# Learned estimates of DFT results for materials that may not exist

Compound & Space group & Functional & OH adsorption energy (RPBE) [eV] \\
\hline
orthorhombic Fe₃Si₃Ta₂Ti₃(001) slab & Amm2 & ML-RPBE & -1.78 \\